These calculated values have been blurred a little, so none is exact.

Approximate HSE06 puts the metastable charge-state transition level (+1/0) under the CBM for Al on Si's site next to a vacancy of O in α-quartz SiO2 (P3221) at 3.2 eV.
Approximate HSE06 metastable charge-state transition level (−1/−2) under the CBM for a complex of C substituting for O and N substituting for O in alpha-quartz silicon(IV) oxide (No. 154) (remark: C_O–N_O(-1) has rearranged away from the named sites; C_O–N_O(-1) may not be converged): about 0.59 eV.
The approximate HSE06 value of the metastable charge-state transition level (0/−1) under the CBM for Si on Zr's site next to a vacancy of Zr in monoclinic ZrO2 (P21/c) (remark: the host may rearrange around Si_Zr–v_Zr(0)) is about 3.56 eV.
When Ge on La's site next to interstitial H in hexagonal La2O3 (P-3m1) is treated with approximate HSE06, the metastable charge-state transition level (+2/+1) under the CBM is about 1.11 eV.
With approximate HSE06, the metastable charge-state transition level (0/−1) under the CBM for a complex of Ga substituting for Hf and Sc substituting for Hf in hafnium zirconate (No. 7, ordered alloy) (remark: the host may rearrange around Ga_Hf–Sc_Hf(0)) is 4.79 eV.
Q: What is the approximate HSE06 metastable charge-state transition level (0/−1) under the CBM for P on Si's site in alpha-quartz SiO2 (P3221)? A: 2.10 eV.
For Cl on O's site next to Mg on Zr's site in monoclinic ZrO2 (P21/c) (remark: the host may rearrange around Cl_O–Mg_Zr(+1)), the approximate HSE06 metastable charge-state transition level (+2/+1) under the CBM is about 4.7 eV.
Within approximate HSE06, the metastable charge-state transition level (0/−1) under the CBM for a complex of F substituting for O and Hf substituting for La in hexagonal lanthanum sesquioxide comes to 0.51 eV.
In the case of Al on Zr's site next to C on O's site in monoclinic ZrO2 (P21/c) (remark: the host may rearrange around Al_Zr–C_O(+5); Al_Zr–C_O(+5) may not be converged), the metastable charge-state transition level (+5/+4) under the CBM from approximate HSE06 is 1.76 eV.
As for a complex of C substituting for O and F substituting for O in α-quartz silicon(IV) oxide (No. 154) (remark: the host may rearrange around C_O–F_O(+3); C_O–F_O(+3) may not be converged), the metastable charge-state transition level (+3/+2) under the CBM with approximate HSE06 comes out at 6.9 eV.
If you need the metastable charge-state transition level (−1/−2) under the CBM for a complex of Ga substituting for Zr and interstitial F in monoclinic zirconium(IV) oxide (No. 14), approximate HSE06 gives 3.41 eV.
Within approximate HSE06, the metastable charge-state transition level (+3/+2) under the CBM for N substituting for O in monoclinic zirconium(IV) oxide comes to about 3.44 eV.
